Approximate values from a learned model for materials that may not exist (not first-principles results):

Within ML-r2SCAN+rVV10 with HSE06 band edges, an orthorhombic InOF(101)/cubic BAs(100) stack is found to have a valence band step from BAs to InOF of -3.26 eV.
a tetragonal AgGaS₂(101)/orthorhombic CuSbS₂(001) stack was studied in ML-r2SCAN+rVV10 with HSE06 band edges, where its valence band step from CuSbS₂ to AgGaS₂ equals -0.34 eV.
an orthorhombic Sr₂In₂O₅(100)/tetragonal WO₃(001) stack was studied in ML-r2SCAN+rVV10 with HSE06 band edges, where its valence band step from WO₃ to Sr₂In₂O₅ equals 1.60 eV.
Within ML-r2SCAN+rVV10 with HSE06 band edges, P-4m2 AlGaAs2(112) [zincblende (110)] on P6322 CaTa4O11(11-20) is found to have a valence band step from CaTa₄O₁₁ to AlGaAs₂ of 3.39 eV.
Within ML-r2SCAN+rVV10 with HSE06 band edges, a chalcopyrite-type CuPN₂(101)/orthorhombic InS(010) stack is found to have a valence band step from InS to CuPN₂ of -0.40 eV.
Within ML-r2SCAN+rVV10 with HSE06 band edges, a cubic NaBr(100)/orthorhombic Ca₂SiO₄(110) stack is found to have a valence band step from Ca₂SiO₄ to NaBr of -0.04 eV.
P-3m1 BaMg2P2(10-11) on I-42d CuGaSe2(101), fit 2 was studied in ML-r2SCAN+rVV10 with HSE06 band edges, where its valence band step from CuGaSe₂ to BaMg₂P₂ equals 0.35 eV.
a cubic BaTe(100)/half-Heusler HoAuSn(100) stack was studied in ML-r2SCAN+rVV10 with HSE06 band edges (remark: 4f levels left out), where its valence band step from HoAuSn to BaTe equals -2.02 eV.
Within ML-r2SCAN+rVV10 with HSE06 band edges, a cubic ZnFe₂O₄(100)/SiO₂(100) [I-42d] stack, coincidence cell 3 is found to have a valence band step from SiO₂ to ZnFe₂O₄ of 1.98 eV.
a tetragonal Sr₂TiO₄(001)/hexagonal InN(10-10) stack was studied in ML-r2SCAN+rVV10 with HSE06 band edges, where its valence band step from InN to Sr₂TiO₄ equals -1.37 eV.
Within ML-r2SCAN+rVV10 with HSE06 band edges, P-3m1 Nd2O2Se(01-11) on R-3m RbLuSe2(10-14) (remark: 4f levels left out) is found to have a valence band step from RbLuSe₂ to Nd₂O₂Se of -0.40 eV.
Within ML-r2SCAN+rVV10 with HSE06 band edges, a cubic MnS(100)/tetragonal SnO(001) stack is found to have a valence band step from SnO to MnS of -0.59 eV.